Machine-learning estimates, not calculations

| Formula | Symmetry | Case | Method | Remark | Result |
|---|---|---|---|---|---|
| quartz-type GeO<sub>2</sub> | - | Y replacing Ge paired with Ti replacing Ge | ML-hybrid DFT (HSE06) | shallow levels aren't counted | (1+/0) CTL above the VBM 1.32 eV |
| α-quartz SiO<sub>2</sub> | - | Be in an interstitial position paired with P replacing Si | estimated hybrid DFT (HSE06) | - | pairing energy (energy cost of separating the pair) for P<sub>Si</sub><sup>1+</sup> + Be<sub>i</sub><sup>0</sup> → (P<sub>Si</sub>–Be<sub>i</sub>)<sup>1+</sup> 2.22 eV |
| gallium phosphide (GaP) | - | N replacing P paired with Cu replacing Ga | ML-predicted hybrid DFT (HSE06) | - | pairing energy (energy cost of separating the pair) for neutral pair from neutral constituents 0.21 eV |
| beta-Si3N4 | P63/m | C on Si's site next to interstitial Na | ML-hybrid DFT (HSE06) | - | pairing energy (energy cost of separating the pair) for C<sub>Si</sub><sup>2-</sup> + Na<sub>i</sub><sup>1-</sup> → (C<sub>Si</sub>–Na<sub>i</sub>)<sup>3-</sup> 2.91 eV |
| Si | - | substitutional K impurity paired with a substitutional In impurity | estimated hybrid DFT (HSE06) | - | pairing energy (energy cost of separating the pair) for neutral pair from neutral constituents 1.81 eV |
| gallium antimonide (GaSb) | - | Hf–vacancy pair moving on the Ga sublattice, doubly negative | surrogate DFT (r2SCAN) | - | migration barrier 1.83 eV |
| 2H-WSe2 | P63/mmc | Fe on W's site next to Mg on W's site | ML-predicted hybrid DFT (HSE06) | - | pairing energy (energy cost of separating the pair) for Fe<sub>W</sub><sup>0</sup> + Mg<sub>W</sub><sup>2-</sup> → (Fe<sub>W</sub>–Mg<sub>W</sub>)<sup>2-</sup> 0.1 eV |
| gallium nitride (GaN) | - | Cr in an interstitial position paired with Fe replacing Ga | estimated hybrid DFT (HSE06) | - | pairing energy (energy cost of separating the pair) for Fe<sub>Ga</sub><sup>0</sup> + Cr<sub>i</sub><sup>2+</sup> → (Fe<sub>Ga</sub>–Cr<sub>i</sub>)<sup>2+</sup> 0.57 eV |
| cubic BAs | - | H in an interstitial position paired with C replacing B | ML-estimated hybrid DFT (HSE06) | - | pairing energy (energy cost of separating the pair) for Fermi energy at mid-gap 1.58 eV |
| m-HfO<sub>2</sub> | - | W replacing Hf paired with B replacing Hf | surrogate hybrid DFT (HSE06) | shallow levels aren't counted | (0/1-) CTL above the VBM 3.89 eV |
| fluorite-type CaF<sub>2</sub> | Fm-3m | interstitial Br diffusion, singly positive | ML-predicted DFT (r2SCAN) | - | migration barrier 1.1 eV |
| Cu2O | Pn-3m | Te on O's site next to interstitial F | surrogate hybrid DFT (HSE06) | - | pairing energy (energy cost of separating the pair) for Te<sub>O</sub><sup>0</sup> + F<sub>i</sub><sup>1-</sup> → (Te<sub>O</sub>–F<sub>i</sub>)<sup>1-</sup> 0.41 eV |